Machine-learning estimates, not calculations

β-YF3-structured YF3(111) with a Pt(111) overlayer; ML-estimated r²SCAN+rVV10 (remark: this method failed a lab check: a work of adhesion's change between two substrates); work of separation 0.59 J/m²
Ni(111) on top of MoB(001); ML-estimated r²SCAN+rVV10; work of separation 5.57 J/m²
aluminium diboride-structured ScB2(10−11) with a Cu(111) overlayer; ML-estimated r²SCAN+rVV10 (remark: this method has passed no lab check, and failed one on pairs that react); work of separation 3.08 J/m²
Pt(001) on TaN-ended TaN(10−11) (tungsten carbide structure); ML-estimated r²SCAN+rVV10 (remark: this method has passed no lab check, and failed one on pairs that react); work of separation 4.06 J/m²
ZnO(10-10) on top of MgGeAs2(100); ML-estimated r²SCAN+rVV10; work of separation 1.34 J/m²
NaRhO2(0001) on top of Ta2O5(110); ML-estimated r²SCAN+rVV10; work of separation 1.74 J/m²
TiB2(0001) on top of 4H SiC(0001)A; ML-estimated r²SCAN+rVV10 (remark: this method failed a lab check: work of separation); work of separation 5.65 J/m²
SrMg2Sb2(0001) on top of GaAs(100); ML-estimated r²SCAN+rVV10; work of separation 0.88 J/m²
Rh(001) on Mo-ended MoB2(0001) (rhombohedral MoB2 structure); ML-estimated r²SCAN+rVV10 (remark: this method has passed no lab check, and failed one on pairs that react); work of separation 6.06 J/m²
Ru(10-10) on top of Ba2ZnBi2(110); ML-estimated r²SCAN+rVV10 (remark: this method failed a lab check: work of separation); work of separation 1.89 J/m²
P21/m Nb2Se3(10-1) on P-3m1 PtSe2(0001); ML-estimated r²SCAN+rVV10; work of separation 0.35 J/m²
Fd-3m LaNi2(110) on R-3m Ca2PI(10-14); ML-estimated r²SCAN+rVV10 (remark: this method failed a lab check: work of separation); work of separation 1 J/m²
Pb(111) on Ta-ended Ta2B(001) (CuAl2 structure); ML-estimated r²SCAN+rVV10 (remark: this method has passed no lab check, and failed one on pairs that react); work of separation 2.44 J/m²
FePt(101) on top of InGaN2(100) [wurtzite (11-20)]; ML-estimated r²SCAN+rVV10 (remark: this method failed a lab check: work of separation); work of separation 1.85 J/m²
R-3m Ti5Al2C3(0001) on P-62m SrP(10-10); ML-estimated r²SCAN+rVV10 (remark: this method failed a lab check: work of separation); work of separation 2.47 J/m²
Mo2C(101) on top of PdGa(111); ML-estimated r²SCAN+rVV10; work of separation 3.56 J/m²
Ni(111) on Li2SiO3(100) (lithium metasilicate structure); ML-estimated r²SCAN+rVV10 (remark: this method failed a lab check: a work of adhesion's change between two substrates); work of separation 0.63 J/m²
P4/mmm FeNi(100) on I41/amd Mo2N(001); ML-estimated r²SCAN+rVV10; work of separation 3.64 J/m²
CuAu3(110) on top of ZnO(11-20); ML-estimated r²SCAN+rVV10 (remark: this method failed a lab check: work of separation); work of separation 1.41 J/m²
Rh(110) on top of In(110); ML-estimated r²SCAN+rVV10; work of separation 3.55 J/m²
ZnIn2Se4(100) on top of SrSnO3(010); ML-estimated r²SCAN+rVV10; work of separation 0.36 J/m²
fluorite-structured CeO2(110) with a Ga(010) overlayer; ML-estimated r²SCAN+rVV10 (remark: this method failed a lab check: a work of adhesion's change between two substrates); work of separation 1.5 J/m²
Ti2GaC(0001) on top of HfMo2(110); ML-estimated r²SCAN+rVV10; work of separation 4.08 J/m²
V(110) on TaN(110) (rock salt structure); ML-estimated r²SCAN+rVV10 (remark: this method has passed no lab check, and failed one on pairs that react); work of separation 4.94 J/m²